Output of a DFT surrogate for known or invented materials

We ran ML-r²SCAN+rVV10 on monoclinic KSrSiO3(OH) in P21 and found that its bulk modulus is 73 GPa.
When the trigonal NaGeBiTe3 (0001) surface in P3m1 is calculated with ML-r²SCAN+rVV10, the surface energy is 0.37 J/m².
When tungsten substituting for antimony in tetragonal Hf2Pd2AlSb in I-42d is calculated with ML-HSE06 (remark: further charges may be stable), the transition level above valence band (+1/0) is 0.28 eV.
We ran ML-r²SCAN+rVV10 on a film of Cmcm Sr2Ta2O7 (010) on P63mc GaN (11-20) (remark: this method failed a lab check) and found that its work of separation is 1.03 J/m².
We ran ML-r²SCAN+rVV10 with HSE06 band edges on P6/mmm SrPd5 (10-10) on a F-43m ScPtSb (110) substrate (remark: this method failed a lab check) and found that its electron barrier is 0.92 eV.
When a-Ta17.4Al8.3B6.4Mg5.7O43.5N18.6 is calculated with ML-r²SCAN+rVV10 (remark: a learned potential made the glass), the density is 6.29 g/cm³.
When orthorhombic RbZnBr3 in Cmc21 is calculated with ML-r²SCAN+rVV10, the hole mass is 2.20 m_e.
When hexagonal PuRhBi in P63/mmc is calculated with ML-OFR2, the estimated band gap is 0.00 eV.